SrMn2(PO4)2 in C2 by ML-HSE06 => ε<sub>inf</sub> 2.8